Estimated by a model fitted to DFT

{"formula": "Ge-I", "case": "lithium atom occupying a germanium site paired with phosphorus in place of one germanium atom", "xc": "ML-estimated HSE06", "binding energy of the complex formed via Li_Ge(-1) + P_Ge(+1) → Li_Ge–P_Ge(0) [eV]": 1.02}
{"formula": "monoclinic HfO2", "case": "complex of C in place of one O atom and W substituting for Hf", "xc": "ML-predicted HSE06", "binding energy with pair and constituents neutral [eV]": 3.41}
{"formula": "bixbyite In2O3", "case": "Mo on In's site next to interstitial Cl", "xc": "surrogate HSE06", "binding energy of the complex formed via Mo_In(+1) + Cl_i(+1) → Mo_In–Cl_i(+2) [eV]": 0}
{"formula": "zinc-blende SiGe", "case": "P replacing a Ge atom next to interstitial Mn, an ordered alloy", "xc": "surrogate HSE06", "binding energy (positive if they attract) (between neutral defects) [eV]": 0.42}